Crystal; Method; Remark; Conduction band lineup (Hg0.3125Cd0.6875Se measured from ZnS0.1875Te0.8125) [eV]
ZnS1−xTex (x = 0.8125)/HgxCd1−xSe (x = 0.3125) interface on a (001) Al0.125Ga0.875Sb substrate; ML-HSE06 + spin-orbit coupling; this method failed a lab check; -1.39